Estimated by a model fitted to DFT

With surrogate HSE06, we obtain for substitutional La on the Ga site next to F at an interstitial site in wurtzite GaN in P63mc a binding energy (positive if they attract) (La_Ga(0) + F_i(-1) → La_Ga–F_i(-1)) of 0.73 eV. With ML-predicted HSE06, we obtain for Al at a Zr site next to Ba substituting for Zr in monoclinic ZrO2 a binding energy (positive if they attract) (Fermi level at the conduction band's bottom) of 0.57 eV. Calculations on the Cu_i-K_i pair in alpha-quartz SiO2 in P3221 with ML-HSE06 yield a Fermi-level-dependent binding energy at the valence band's top of -1.35 eV. With ML-HSE06, we obtain for the first-neighbour pair formed by one Ni atom in place of a host Al atom and one Y atom in place of a host Al atom in corundum (Al2O3) a binding energy (positive if they attract) (Ni_Al(+1) + Y_Al(+1) → Ni_Al–Y_Al(+2)) of 0.26 eV. Calculations on the I_Si-Lu_Si pair in diamond cubic Si in Fd-3m with estimated HSE06 yield a fixed-charge binding energy for I_Si(+2) + Lu_Si(-1) → I_Si–Lu_Si(+1) of 1.65 eV. Calculations on W replacing a Hf atom beside substitutional Hf on the O sublattice in polar orthorhombic HfO2 with estimated HSE06 yield a stabilization energy of the pair in Hf_O(+4) + W_Hf(+2) → Hf_O–W_Hf(+6) of 0 eV. Calculations on the 1NN complex of one C atom in place of a host O atom with the C_O substitutional defect in hexagonal La2O3 in P-3m1 with estimated HSE06 yield a pair binding energy (C_O(+4) + C_O(+4) → C_O–C_O(+8)) of -1.14 eV. With estimated HSE06, we obtain for substitutional vanadium on the Si site next to substitutional Sr on the C site in 4H-SiC in P63mc a binding energy of the complex (Sr_C× + vanadium_Si× -> (Sr_C–vanadium_Si)×, isolated defects minus complex) of 1.84 eV. With ML-predicted HSE06, we obtain for the nearest-neighbour configuration of B occupying one N site and the Ag_B substitutional defect in bulk hexagonal BN a binding energy for Ag_B(+1) + B_N(+1) → Ag_B–B_N(+2) of 5.11 eV. Calculations on a complex of Mo substituting for In and Zr substituting for In in In0.5Ga0.5As, with In and Ga in alternate (001) planes (the real alloy is mostly random) with estimated HSE06 yield a charge-conserving binding energy for Mo_In(0) + Zr_In(+1) → Mo_In–Zr_In(+1) of 0.04 eV. With estimated HSE06, we obtain for a C_O substitution beside B substituting for Ga in beta-Ga2O3 in C2/m an energy released by the reaction B_Ga(0) + C_O(+4) → B_Ga–C_O(+4) of 1.54 eV. Calculations on a vanadium interstitial complexed with a substitutional P impurity in diamond-cubic germanium in Fd-3m, cubic with ML-estimated HSE06 yield an E_bind for neutral pair from neutral constituents (positive means attraction) of 0.45 eV.